Learned estimates of DFT results for known or invented materials (not simulated directly).

[ML-r²SCAN+rVV10] trigonal K2AgRhBr6 [P-3m1, trigonal]: mean electron effective mass = 1.0 m_e
[ML-r²SCAN+rVV10] monoclinic (NO2)B2F7 [C2/c, monoclinic]: mean electron effective mass = 20 m_e
[ML-r²SCAN+rVV10] monoclinic ScSb2AlS6 [C2/c, monoclinic]: mean electron effective mass = 0.9 m_e
[ML-DFT (r2SCAN)] tetragonal LaDyS2F2 [P4mm, tetragonal]: mean electron effective mass = 0.4 m_e
[ML-r²SCAN+rVV10] triclinic Cs2Cd3SnBr10 [P1, triclinic]: mean electron effective mass = 0.8 m_e
[ML-DFT (r2SCAN)] ThZrP2S [P21/m]: mean electron effective mass = 0.4 m_e
[ML-r²SCAN+rVV10] trigonal La2H2ICl3 [P3m1, trigonal]: mean electron effective mass = 6 m_e
[ML-r²SCAN+rVV10] monoclinic CsLa2TlGe2S6 [P2, monoclinic]: mean electron effective mass = 1.0 m_e
[ML-DFT (r2SCAN)] YMnSiO5 [C2/c]: mean electron effective mass = 3 m_e
[ML-r²SCAN+rVV10] monoclinic Bi4Mo3S4I12O5 [Cc, monoclinic]: mean electron effective mass = 2.5 m_e
[ML-DFT (r2SCAN)] triclinic LaTaV2Bi2O12 [P-1, triclinic]: mean electron effective mass = 3 m_e
[ML-r²SCAN+U] La2CoGaO6 [Pmma]: mean electron effective mass = 0.9 m_e
[ML-DFT (r2SCAN)] triclinic KPTeO6 [P-1, triclinic]: mean electron effective mass = 0.9 m_e
[ML-r²SCAN+U+rVV10] tetragonal Cs3Mn2Br7 [I4/mmm, tetragonal]: mean electron effective mass = 0.5 m_e
[ML-DFT (r2SCAN)] triclinic Ca2Ni[Al(OH)4]2(OH)4 [P-1, triclinic]: mean electron effective mass = 11 m_e
[ML-r²SCAN+U+rVV10] FrTiVF6 [Imma]: mean electron effective mass = 5 m_e